Estimates, from a fitted model

Columns: ML-estimated static dielectric constant; ML-estimated bulk modulus [gigapascals]
PbTi0.9Mn0.1O3 104, 79
Sm2B2F2O5 (#55) 11.2, 120
Ba2YbNbCe0.018Se0.3018S5.7342 27.0, 62
YbSnNbO6 20.4, 170
ScInTeO6 13.4, 170
KTa0.1Nb0.9O3 (#99) 364, 120
Fe0.8V1.2O3 19.6, 150
TaCsLiYO5 15.3, 80